Estimates for ideal, clean interfaces

Task: estimate the estimated r2SCAN+rVV10 result for a hexagonal niobium gallium carbide (0001)/rhombohedral RbHoSe₂(0001) junction (remark: this method failed a lab check: work of separation).
Answer: work of interfacial separation 0.41 J/m²

Q: What does estimated r2SCAN+rVV10 give for Pnma TiSi(210) on P63/m Nb3S4(10-10)?
A: The work of interfacial separation is 1.61 J/m².

Q: What does estimated r2SCAN+rVV10 give for Pm-3m LaPb3(111) on P-3m1 Nd2O2S(0001) (remark: this method failed a lab check: work of separation)?
A: The work of interfacial separation is 0.76 J/m².

Q: What does estimated r2SCAN+rVV10 give for P63/m PrBr3(11-20) on I4/mmm Na4OI2(001)?
A: The work of interfacial separation is 0.16 J/m².

Q: What does estimated r2SCAN+rVV10 give for R-3m As(0001) on I4/mcm Fe2B(211)?
A: The work of interfacial separation is 1.25 J/m².

Task: estimate the estimated r2SCAN+rVV10 result for the rhenium(0001)/B-ended magnesium diboride (101̄4) interface (remark: this method has passed no lab check, and failed one on pairs that react).
Answer: work of separation (WoS) 3.36 J/m²

Q: What does estimated r2SCAN+rVV10 give for a B₂₇-TiB(001)/wurtz-stannite AgCd₂GaS₄(100) junction (remark: this method failed a lab check: work of separation)?
A: The work of interfacial separation is 2.55 J/m².

Q: What does estimated r2SCAN+rVV10 give for a C40 niobium digermanide (0001)/cubic iridium(111) junction?
A: The work of interfacial separation is 4.44 J/m².

Task: estimate the estimated r2SCAN+rVV10 result for a tetragonal Ti₅Si₄(001)/hexagonal cobalt(0001) junction.
Answer: work of interfacial separation 3.77 J/m²

Q: What does estimated r2SCAN+rVV10 give for a fcc actinium(110)/Chevrel-phase Mo₃Te₄(011̄2) junction?
A: The work of interfacial separation is 1.72 J/m².

Task: estimate the estimated r2SCAN+rVV10 result for a cubic Mo₃Ga(111)/B20 PdGa(111) junction.
Answer: work of interfacial separation 4.48 J/m²

Q: What does estimated r2SCAN+rVV10 give for a L21 Co₂MnAl(110)/tetragonal copper gallium sulfide (101) junction (remark: this method failed a lab check: work of separation)?
A: The work of interfacial separation is 1.81 J/m².

Q: What does estimated r2SCAN+rVV10 give for a cubic trivanadium silicide (110)/cubic ScPtSb(110) junction (remark: this method failed a lab check: work of separation)?
A: The work of interfacial separation is 3.18 J/m².

Task: estimate the estimated r2SCAN+rVV10 result for a rhombohedral Ti₅Al₂C₃(0001)/cubic aluminum arsenide (111)A junction (remark: this method failed a lab check: work of separation).
Answer: work of interfacial separation 2.83 J/m²

Task: estimate the estimated r2SCAN+rVV10 result for a cubic iridium(110)/TiSi2-type RuAl₂(111) junction (remark: this method failed a lab check: work of separation).
Answer: work of interfacial separation 5.06 J/m²

Q: What does estimated r2SCAN+rVV10 give for a bcc cesium(110)/orthorhombic SrCaSi(100) junction (remark: this method failed a lab check: work of separation)?
A: The work of interfacial separation is 0.33 J/m².

Task: estimate the estimated r2SCAN+rVV10 result for a rhombohedral sodium lutetium sulfide (101̄4)/NaCl-type lithium hydride (100) junction.
Answer: work of interfacial separation 0.42 J/m²

Task: estimate the estimated r2SCAN+rVV10 result for Im-3m Nb(100) on P213 FeSi(100) (remark: this method failed a lab check: work of separation).
Answer: work of interfacial separation 4.41 J/m²

Task: estimate the estimated r2SCAN+rVV10 result for a 1T-PdTe₂(0001)/β-BaB₂O₄(112̄0) junction (remark: this method failed a lab check: work of separation).
Answer: work of interfacial separation 0.42 J/m²

Task: estimate the estimated r2SCAN+rVV10 result for a rhombohedral RbTbSe₂(101̄1)/orthorhombic zinc germanium nitride (100) junction.
Answer: work of interfacial separation 0.61 J/m²

Task: estimate the estimated r2SCAN+rVV10 result for a hexagonal magnesium(0001)/cubic Sc₃InN(110) junction.
Answer: work of interfacial separation 1.32 J/m²

Q: What does estimated r2SCAN+rVV10 give for P6/mmm NbB2(10-11) on P6/mmm ScB2(10-11)?
A: The work of interfacial separation is 5.62 J/m².

Task: estimate the estimated r2SCAN+rVV10 result for a cubic scandium monoselenide (100)/cubic lead sulfide (100) junction (remark: this method failed a lab check: work of separation).
Answer: work of interfacial separation 0.44 J/m²

Task: estimate the estimated r2SCAN+rVV10 result for a tetragonal dihafnium silicide (001)/trigonal SrMg₂Sb₂(101̄1) junction (remark: this method failed a lab check: work of separation).
Answer: work of interfacial separation 1.6 J/m²